Machine-learning estimates, not calculations

Q: What does ML-estimated r2SCAN+rVV10 give for NiTe2(0001) covered by MgAu(111)?
A: The W_sep is 1 J/m^2.

Task: estimate the ML-estimated r2SCAN+rVV10 result for P4/mmm NbIr(101) on Pbca ZnAs(010) (remark: this method failed a lab check: work of separation).
Answer: W_sep 2.7 J/m^2

Q: What does ML-estimated r2SCAN+rVV10 give for Na2S(110) covered by ZrGeTe4(010)?
A: The W_sep is 0.3 J/m^2.

Task: estimate the ML-estimated r2SCAN+rVV10 result for KF(100) covered by TaMoN(001) (remark: this method failed a lab check: work of separation).
Answer: W_sep 0.5 J/m^2

Task: estimate the ML-estimated r2SCAN+rVV10 result for PbS(111) covered by ZnTiO3(0001).
Answer: W_sep 0.7 J/m^2

Q: What does ML-estimated r2SCAN+rVV10 give for P63mc Ru7B3(0001) on P63/mmc Tb(0001)?
A: The W_sep is 4.9 J/m^2.

Q: What does ML-estimated r2SCAN+rVV10 give for Ti5Si3(0001) covered by Sc2C(01-11)?
A: The W_sep is 2.7 J/m^2.

Q: What does ML-estimated r2SCAN+rVV10 give for Im-3m K(100) on C2/m Hf2Te(001)?
A: The W_sep is 0.5 J/m^2.

Q: What does ML-estimated r2SCAN+rVV10 give for ScPt(110) covered by LaNi2(110)?
A: The W_sep is 2.6 J/m^2.

Q: What does ML-estimated r2SCAN+rVV10 give for TiIr3(110) covered by MgAu(110)?
A: The W_sep is 3.4 J/m^2.

Q: What does ML-estimated r2SCAN+rVV10 give for YSi(010) covered by Mo(110)?
A: The W_sep is 2.6 J/m^2.

Q: What does ML-estimated r2SCAN+rVV10 give for I4/mcm CoSn2(100) on Im-3m V(110)?
A: The W_sep is 2.8 J/m^2.